Machine-learning estimates, not calculations

With estimated r2SCAN+rVV10, we obtain for YbSi2 (11-20)/CaCrO4 (100) (remark: this method failed a lab check: work of separation) an interface separation energy of 1.2 J/m^2.

With estimated r2SCAN+rVV10, we obtain for F-43m BN(100) on Pm-3m RbAu(100) an interface separation energy of 0.99 J/m^2.

Calculations on MoB (112) covered by Sb (0001) with estimated r2SCAN+rVV10 (remark: this method has passed no lab check, and failed one on pairs that react) yield a work of interfacial separation per unit area of 1.25 J/m^2.

Calculations on I41md TaP(001) on Pm-3m ZrRh3(100) with estimated r2SCAN+rVV10 yield an interface separation energy of 5.59 J/m^2.

Calculations on R-3m TlBiTe2(0001) on R-3c Al2O3(0001) with estimated r2SCAN+rVV10 yield an interface separation energy of 0.68 J/m^2.

With estimated r2SCAN+rVV10, we obtain for Bi2Al4O9 (100)/Rb2SnCl6 (110) an interface separation energy of 0.17 J/m^2.

Calculations on Pm-3m LiTl(110) on R-3c Al2O3(0001) with estimated r2SCAN+rVV10 (remark: this method failed a lab check: work of separation) yield an interface separation energy of 1.59 J/m^2.

Calculations on Mo3Si (110)/Na (100) with estimated r2SCAN+rVV10 yield an interface separation energy of 1.59 J/m^2.

Calculations on CoSi (111)/Pd2Si (10-10) with estimated r2SCAN+rVV10 yield an interface separation energy of 3.67 J/m^2.

Calculations on ZnF2 (100)/SrTiO3 (110) with estimated r2SCAN+rVV10 yield an interface separation energy of 2 J/m^2.

With estimated r2SCAN+rVV10, we obtain for NbGa3 (001)/Ta2Te3 (20-1) an interface separation energy of 0.73 J/m^2.

With estimated r2SCAN+rVV10, we obtain for V2C (010)/V (110) an interface separation energy of 5.24 J/m^2.

Calculations on Sr (10-11)/Mo3B2 (110) with estimated r2SCAN+rVV10 yield an interface separation energy of 2.35 J/m^2.

Calculations on LaMg (110)/LaCuO3 (11-20) with estimated r2SCAN+rVV10 yield an interface separation energy of 7.98 J/m^2.

With estimated r2SCAN+rVV10, we obtain for Y-terminated YB2 (0001) covered by Nb (110) (remark: this method has passed no lab check, and failed one on pairs that react) a work of interfacial separation per unit area of 2.61 J/m^2.

Calculations on NiMnSb (111)/Nb3Ge (100) with estimated r2SCAN+rVV10 yield an interface separation energy of 3.45 J/m^2.

Calculations on Ta2C (10-10)/Ti3O (0001) with estimated r2SCAN+rVV10 yield an interface separation energy of 7.46 J/m^2.

With estimated r2SCAN+rVV10, we obtain for Sc5Si3 (10-10)/AlInP2 (100) [zincblende (110)] (remark: this method failed a lab check: work of separation) an interface separation energy of 2.19 J/m^2.

Calculations on TiAl (001)/KMgF3 (100) with estimated r2SCAN+rVV10 (remark: this method failed a lab check: work of separation) yield an interface separation energy of 1.38 J/m^2.

Calculations on BaO2 (110)/tetragonal GeO2 (100) with estimated r2SCAN+rVV10 yield an interface separation energy of 0.59 J/m^2.

With estimated r2SCAN+rVV10, we obtain for ZrC (100)/Y2C3 (110) an interface separation energy of 2.19 J/m^2.

Calculations on RuO2 (101)/Cu3Sn (021) with estimated r2SCAN+rVV10 yield an interface separation energy of 1.47 J/m^2.

With estimated r2SCAN+rVV10, we obtain for Fe (100)/IrO2 (110) an interface separation energy of 3.38 J/m^2.

With estimated r2SCAN+rVV10, we obtain for Pt2Si (100)/HfN (100) an interface separation energy of 2.72 J/m^2.